Estimates from a network trained on simulations for real and hypothetical materials (not first-principles results):

With ML-r2SCAN with HSE06 band edges, we obtain for antimony at the tellurium position (Sb_Te) in B3 BeTe (in the growth that favours it most) (remark: further charges may be stable) an energy of defect formation with the Fermi level at the gap centre of 0.40 eV.

Calculations on a vacant silicon site (Va_Si) in Ca₅Si₅Te₃Se₂O₃₀ [P3̄1c, No. 163] (in the growth that favours it most) with ML-r2SCAN with HSE06 band edges (remark: further charges may be stable) yield an energy of defect formation with the Fermi level at the gap centre of 5.76 eV.

Calculations on interstitial S in NaNbSeS [P63mc] (in the growth that favours it most) with ML-r2SCAN+rVV10 with HSE06 band edges (remark: further charges may be stable) yield an energy of defect formation with the Fermi level at the gap centre of 2.88 eV.

With an ML model of the study of a defect (r2SCAN, against HSE06's band edges), we obtain for niobium at the germanium position (Nb_Ge) in In₄GeS₄ [Pa3̄, No. 205] (remark: further charges may be stable) a formation energy of the defect with the Fermi level at mid-gap, under growth conditions that favour it of 2.35 eV.

Calculations on a vacant arsenic site (Va_As) in Bi₃AlAs₄ (bismuth aluminum arsenide) [P4̄3m, No. 215] (in the growth that favours it most) with ML-r2SCAN with HSE06 band edges (remark: further charges may be stable) yield an energy of defect formation with the Fermi level at the gap centre of 1.37 eV.

With an ML model of the study of a defect (r2SCAN+rVV10, against HSE06's band edges), we obtain for an interstitial ruthenium atom (Ruᵢ) in Cs₂NaAsBr₆ [Fm3̄m, No. 225] (remark: further charges may be stable) a formation energy of the defect with the Fermi level at mid-gap, under growth conditions that favour it of 3.20 eV.

Calculations on nickel at the indium position (Ni_In) in In₇AlAs₈ (indium aluminum arsenide) [F4̄3m, No. 216] (in the growth that favours it most) with ML-r2SCAN+rVV10 with HSE06 band edges (remark: further charges may be stable) yield an energy of defect formation with the Fermi level at the gap centre of 1.68 eV.

Calculations on interstitial gold (Auᵢ) in CaAuGaO₄ (calcium gold gallium oxide) [P2₁2₁2₁, No. 19] (in the growth that favours it most) with ML-r2SCAN with HSE06 band edges (remark: further charges may be stable) yield an energy of defect formation with the Fermi level at the gap centre of 3.21 eV.

Calculations on As vacancy in KNa5AlAs3 [P-1] (in the growth that favours it most) with ML-r2SCAN with HSE06 band edges (remark: further charges may be stable) yield an energy of defect formation with the Fermi level at the gap centre of 0.74 eV.

Calculations on arsenic at the sulfur position (As_S) in TiS₃ (titanium sulfide) [P2₁/m, No. 11] (in the growth that favours it most) with ML-r2SCAN+rVV10 with HSE06 band edges (remark: further charges may be stable) yield an energy of defect formation with the Fermi level at the gap centre of 1.78 eV.

With ML-r2SCAN with HSE06 band edges, we obtain for Nd on Zn's site in ZnZrNb2O8 [P2] (in the growth that favours it most) (remark: further charges may be stable) an energy of defect formation with the Fermi level at the gap centre of -0.42 eV.

With ML-r2SCAN with HSE06 band edges, we obtain for a Pr dopant on a Cu site in AgCu2PS4 [I-42m, No. 121] (optimal growth conditions for forming the defect) (remark: further charges may be stable) an energy of defect formation with the Fermi level at the gap centre of 3.60 eV.

With ML-r2SCAN+rVV10 with HSE06 band edges, we obtain for a vacant calcium site (Va_Ca) in Ca₆Bi₂S₉ (calcium bismuth sulfide) [Cmcm, No. 63] (in the growth that favours it most) (remark: further charges may be stable) an energy of defect formation with the Fermi level at the gap centre of 0.36 eV.

With ML-r2SCAN with HSE06 band edges, we obtain for a hydrogen-on-yttrium antisite (H_Y) in Y₈ScIn₃H₁₂S₉O₃ [C2/m, No. 12] (in the growth that favours it most) (remark: further charges may be stable) an energy of defect formation with the Fermi level at the gap centre of 2.70 eV.

Calculations on nickel at the aluminum position (Ni_Al) in GaAl₄Sb₅ (gallium aluminum antimonide) [Imm2, No. 44] (in the growth that favours it most) with ML-r2SCAN+rVV10 with HSE06 band edges (remark: further charges may be stable) yield an energy of defect formation with the Fermi level at the gap centre of 1.63 eV.

With ML-r2SCAN+rVV10 with HSE06 band edges, we obtain for nitrogen at the selenium position (N_Se) in AgMg₂AlSe₄ (silver magnesium aluminum selenide) [I4̄2m, No. 121] (in the growth that favours it most) (remark: further charges may be stable) an energy of defect formation with the Fermi level at the gap centre of 2.63 eV.